Output of a DFT surrogate for possibly hypothetical materials (not calculations):

We ran ML-DFT-r2SCAN on HfCuZn4 (C2/m) and found that its C_abs/V of a small sphere in water (400–700 nm) is 15.6 μm²/μm³.

We ran ML-DFT-r2SCAN on Sr₂ThMg₂ (P4/mbm) and found that its C_abs/V of a small sphere in water (400–700 nm) is 32.4 μm²/μm³.

We ran ML-r²SCAN+rVV10 on Li₂RhAs (F4̄3m) and found that its C_abs/V of a small sphere in water (400–700 nm) is 29.6 μm²/μm³.

We ran ML-DFT-r2SCAN on Er₂Fe₁₀Si₅C₃ (P4/mnc) and found that its C_abs/V of a small sphere in water (400–700 nm) is 13.9 μm²/μm³.

We ran ML-DFT-r2SCAN on Th₂Zn₆Al (P3̄m1) and found that its C_abs/V of a small sphere in water (400–700 nm) is 13.7 μm²/μm³.

We ran ML-DFT-r2SCAN on Ba₅In₂As (I4/mcm) and found that its C_abs/V of a small sphere in water (400–700 nm) is 22.9 μm²/μm³.

When Gd₄PtGeO (Cmcm) is calculated with ML-DFT-r2SCAN, the C_abs/V of a small sphere in water (400–700 nm) is 18.0 μm²/μm³.

When Ge₅Te₂ (P3̄m1) is calculated with ML-r²SCAN+rVV10, the C_abs/V of a small sphere in water (400–700 nm) is 8.00 μm²/μm³.

We ran ML-DFT-r2SCAN on Ca2Cu2SbP (P-6m2) and found that its C_abs/V of a small sphere in water (400–700 nm) is 8.51 μm²/μm³.

We ran ML-DFT-r2SCAN on Nb₂HfTaN₄ (P2/m) and found that its C_abs/V of a small sphere in water (400–700 nm) is 22.7 μm²/μm³.

We ran ML-DFT-r2SCAN on Sr₄Ca₃Pd₂ (C2/m) and found that its C_abs/V of a small sphere in water (400–700 nm) is 55.9 μm²/μm³.

When La₆AlNi₂ (Immm) is calculated with ML-DFT-r2SCAN, the C_abs/V of a small sphere in water (400–700 nm) is 17.4 μm²/μm³.